Estimated by a model fitted to DFT

Task: estimate the estimated HSE06 result for a complex of substitutional Co on the C site and P occupying one C site at nearest-neighbour separation in 4H-SiC.
Answer: fixed-charge binding energy for Co_C(+1) + P_C(+1) → Co_C–P_C(+2) -0.25 eV

Task: estimate the ML-estimated HSE06 result for substitutional F on the O site directly beside the N_i defect in monoclinic ZrO2 [P21/c].
Answer: complex binding energy with E_F at the conduction band's bottom 0.97 eV

Q: What does ML-predicted HSE06 give for N at an interstitial site in the first coordination shell of the S-on-O substitution in α-quartz SiO2?
A: The defect-pair binding energy for S_O(+1) + N_i(+1) → S_O–N_i(+2) is 1.01 eV.

Q: What does estimated HSE06 give for the nearest-neighbour pair of one Ga atom in an interstitial position and W substituting for Ga in β-Ga2O3?
A: The binding energy associated with W_Ga(0) + Ga_i(+1) + e⁻ → W_Ga–Ga_i(0) is 1.05 eV.

Task: estimate the estimated HSE06 result for Ca on In's site next to Te on O's site in cubic In2O3.
Answer: defect-pair binding energy for Ca_In(-1) + Te_O(0) → Ca_In–Te_O(-1) 0.22 eV

Q: What does ML-predicted HSE06 give for the nearest-neighbour pair of Mn substituting for Hf and the Zr_Hf substitutional defect in polar orthorhombic HfO2 [Pca21]?
A: The binding energy (positive if they attract) (Mn_Hf(+2) + Zr_Hf(0) → Mn_Hf–Zr_Hf(+2)) is -0.01 eV.

Task: estimate the estimated HSE06 result for Ag on Si's site next to a vacancy of Si in β-Si3N4 [P63/m].
Answer: energy released by the reaction Ag_Si(-3) + v_Si(-2) → Ag_Si–v_Si(-5) -1.18 eV

Task: estimate the surrogate HSE06 result for strontium on the magnesium site beside gallium substituting for oxygen in rock-salt MgO.
Answer: binding energy of the pair in charge state -1 0.27 eV

Q: What does surrogate HSE06 give for the Cd_Hf-La_Hf pair in HfZrO4 [Pc] (an ordered alloy)?
A: The binding energy when E_F lies at the host's own trapped hole's level is 0.61 eV.

Task: estimate the ML-estimated HSE06 result for Y occupying one Ga site and Sc substituting for Ga on neighbouring sites in zinc-blende GaP.
Answer: binding energy for E_F pinned at the conduction band's bottom 0 eV

Q: What does ML-estimated HSE06 give for a single Cu interstitial and Ga at a site normally held by O on neighbouring sites in sapphire (Al2O3)?
A: The binding energy, neutral complex from neutral partners is 4.98 eV.

Task: estimate the estimated HSE06 result for the nearest-neighbour configuration of an extra Cr atom between lattice sites and the H interstitial in wurtzite AlN [P63mc].
Answer: energy gain upon Cr_i(0) + H_i(+1) → Cr_i–H_i(+1) 1.8 eV